Surrogate-model predictions

Q: What does estimated r2SCAN+rVV10 give for tetragonal niobium arsenide (103)/orthorhombic K2PtS2(011) (remark: this method failed a lab check: work of separation)?
A: The work of separation is 0.5 J m⁻².